{"compound": "hexagonal Sr3GaN3(0001) with a CdI2-type palladium ditelluride (0001) overlayer", "method": "ML-r2SCAN+rVV10 with HSE06 band edges", "remark": "this method failed a lab check", "Schottky barrier Φn [eV]": 0.39}
{"compound": "Cmcm SrSn(010) on C2/c SrAl4O7(100)", "method": "ML-r2SCAN+rVV10 with HSE06 band edges", "remark": "this method failed a lab check", "Schottky barrier Φn [eV]": 0.61}
{"compound": "cubic copper tantalum sulfide (110) with an orthorhombic zirconium monosilicide (010) overlayer", "method": "ML-r2SCAN+rVV10 with HSE06 band edges", "remark": "this method failed a lab check", "Schottky barrier Φn [eV]": 1.41}
{"compound": "silica(001) (P4_12_12) with a full-Heusler Co2FeAl(100) overlayer", "method": "ML-r2SCAN+rVV10 with HSE06 band edges", "remark": "this method failed a lab check", "Schottky barrier Φn [eV]": 3.32}